None of the values below was calculated or measured; each is a machine-learned estimate of what the named method would yield. Some random noise has been added.

Note on the Mn_i defect at the junction of Ca5Ge3 and Si(001) (remark: an idealized interface): interfacial dopant segregation energy with ML-estimated r2SCAN is -0.80 eV.
The ML-estimated r2SCAN prediction for the segregation energy (energy change on moving the dopant from inside the semiconductor to its most stable interface site) of one O atom in an interstitial position sitting between the Pt2Sn3 (relaxed from COD 1522860) film and the Si(110) surface (remark: an idealized interface) is -1.14 eV.
The ML-estimated r2SCAN functional places the segregation energy (dopant energy at the best interface site minus that inside the semiconductor) for one Sc atom in an interstitial position sitting between the Y2Au film and the SiGe(001) surface (remark: an idealized interface) at about -1.47 eV.
According to ML-estimated r2SCAN, the interface segregation energy (referenced to the dopant inside the semiconductor, negative if the best interface site attracts it) for one S atom in an interstitial position at the Ga/Ge(001) interface (remark: an idealized interface) equals about -3.1 eV.
The ML-estimated r2SCAN functional places the bulk-to-interface transfer energy (dopant energy at the best interface site minus that in the semiconductor) for an extra Cu atom between lattice sites at the interface between IrGe and Si(111) (remark: an idealized interface) at -1.4 eV.
Going by ML-estimated r2SCAN, the interfacial dopant segregation energy for interstitial Al where WGe2 meets Si(111) (remark: an idealized interface) should be -2.6 eV.
We consider Ga at a site normally held by Si at the boundary between Si(001) and a film of Cu2As (remark: an idealized interface), for which the ML-estimated r2SCAN solute segregation energy (energy with the dopant at its preferred interface site less that with it in the semiconductor) is -0.82 eV.
Note on the W_i defect at the interface of Pt3In (relaxed from COD 9009698) on Si(110) (remark: an idealized interface): interface segregation energy (lowest-energy interface site minus semiconductor bulk site) with ML-estimated r2SCAN is -2.5 eV.
The entry for an interface between Pd and Si(001) containing a single Ag interstitial (remark: an idealized interface) records the ML-estimated r2SCAN segregation energy (dopant energy at the best interface site minus that inside the semiconductor) as -2.3 eV.
For an interstitial B atom at the interface of Si(001) with an overlayer of amorphous Ho2Si2O7 (remark: an idealized interface; a learned potential made the glass), the segregation energy (energy change on moving the dopant from inside the semiconductor to its most stable interface site) expected from ML-estimated r2SCAN is about -4.78 eV.
If you need the segregation energy per atom (most stable interface position minus a position inside the semiconductor) for the IrSi/Si(110) interface with a single O interstitial (remark: an idealized interface), ML-estimated r2SCAN gives -0.68 eV.
ML-estimated r2SCAN predicts the interface segregation energy (lowest-energy interface site minus semiconductor bulk site) for one H atom in an interstitial position sitting between the TiPt3 (relaxed from COD 1539263) film and the Si(001) surface (remark: an idealized interface) to be -0.62 eV.
Within ML-estimated r2SCAN, the segregation energy (energy change on moving the dopant from inside the semiconductor to its most stable interface site) for a single Ti interstitial at the interface of Si(001) with an overlayer of Ta (remark: an idealized interface) comes to -3.0 eV.
We report the ML-estimated r2SCAN interface segregation energy for As on the Si sublattice at the interface of SiGe(001) with an overlayer of amorphous Hf0.7Al0.3O1.59N0.18 (remark: an idealized interface; a learned potential made the glass) as -0.4 eV.
